Machine-learning estimates for known or invented materials (not first-principles results):

We ran ML-r2SCAN+rVV10 with HSE06 band edges on scheelite-type SrMoO₄ (001) with a La (111) overlayer and found that its n-SBH is 0.5 eV. When scheelite-type CaWO₄ (001) with a Cr (110) overlayer is calculated with ML-r2SCAN+rVV10 with HSE06 band edges, the n-SBH is 1.1 eV. When lithium niobate-type LiTaO₃ (112̄0) with a Cu (111) overlayer is calculated with ML-r2SCAN+rVV10 with HSE06 band edges, the n-SBH is 1.3 eV. We ran ML-r2SCAN+rVV10 with HSE06 band edges on Re(0001) on SrO(110) (rock salt structure) and found that its n-SBH is 1.3 eV.